Ti2W3B6 [I41md], (100) surface
functional: ML-DFT (r2SCAN)
work function φ: 4.35 eV

orthorhombic NbHf2Ge [Cmcm]
functional: ML-DFT (r2SCAN)
ρ(300 K): 43.3 uOhm cm